Machine-learning estimates, not calculations

Calculations on the iron(110)/palladium diarsenide (110) interface with ML-r2SCAN+rVV10 yield an ideal work of separation of 2.8 J/m2.
Calculations on the zinc germanium phosphide (101)/ruthenium diarsenide (001) interface with ML-r2SCAN+rVV10 yield an ideal work of separation of 1.6 J/m2.
Calculations on the hafnium pentatelluride (010)/diplatinum silicide (101) interface with ML-r2SCAN+rVV10 yield an ideal work of separation of 0.9 J/m2.
Calculations on Ti(0001) on LaGaO3(120) (orthorhombic perovskite structure) with ML-r2SCAN+rVV10 (remark: this method failed a lab check: a work of adhesion's change between two substrates) yield an ideal work of separation of 3.3 J/m2.
With ML-r2SCAN+rVV10, we obtain for P63/mmc Os(0001) on Pm-3m FeNi3(111) an ideal work of separation of 5.1 J/m2.
With ML-r2SCAN+rVV10, we obtain for the lithium orthotantalate (001)/silver aluminum selenide (101) interface an ideal work of separation of 0.9 J/m2.
Calculations on P63/mmc MoSe2(0001) on Pnnm OsP2(001) with ML-r2SCAN+rVV10 yield an ideal work of separation of 0.9 J/m2.
Calculations on the hafnium triselenide (001)/barium oxide (100) interface with ML-r2SCAN+rVV10 yield an ideal work of separation of 0.4 J/m2.
With ML-r2SCAN+rVV10, we obtain for the yttrium dititanate (110)/zinc telluride (110) interface an ideal work of separation of 0.5 J/m2.
Calculations on Pnma Pt3Ge2(001) on Fm-3m YH2(111) with ML-r2SCAN+rVV10 yield an ideal work of separation of 1.8 J/m2.
With ML-r2SCAN+rVV10, we obtain for the iridium(110)/titanium nitride (100) interface an ideal work of separation of 3.2 J/m2.
Calculations on the pentatitanium trisilicide (10-10)/zirconium monotelluride (10-11) interface with ML-r2SCAN+rVV10 yield an ideal work of separation of 2.9 J/m2.
Calculations on calcium(111) on Si-terminated trimolybdenum silicide (110) (A15 type) with ML-r2SCAN+rVV10 (remark: this method has passed no lab check, and failed one on pairs that react) yield an ideal work of separation of 2.4 J/m2.
With ML-r2SCAN+rVV10, we obtain for lead(001) on TiAl-terminated Ti3AlN(001) (antiperovskite type) (remark: this method has passed no lab check, and failed one on pairs that react) an ideal work of separation of 1.5 J/m2.
With ML-r2SCAN+rVV10, we obtain for the dysprosium oxide (110)/potassium auride oxide (110) interface an ideal work of separation of 0.9 J/m2.
Calculations on the ScPd3(111)/mercuric fluoride (100) interface with ML-r2SCAN+rVV10 (remark: this method failed a lab check: work of separation) yield an ideal work of separation of 2.9 J/m2.